Rough figures, taken from calculations and perturbed at random

approximate HSE06 run on beta-silicon nitride, Ge_Si–Ti_Si complex (remark: Ge_Si–Ti_Si(-3) has rearranged away from the named sites; some electrons of Ge_Si–Ti_Si(-3) may be the host's own) finished: (3-/-) charge transition level above the VBM = 5.15 eV
approximate HSE06 run on germanium-I, In_Ge–P_Ge complex finished: binding energy (isolated defects minus complex) for neutral pair from neutral constituents = 1.43 eV
approximate HSE06 run on IGZO (P2/m, No. 10), Zn_Ga–H_i complex, an ordered alloy finished: (0/+) charge transition level above the VBM = -0.18 eV
approximate HSE06 run on monoclinic ZrO2 (P21/c), F on O's site next to a vacancy of O finished: (+/2+) charge transition level above the VBM = 3.36 eV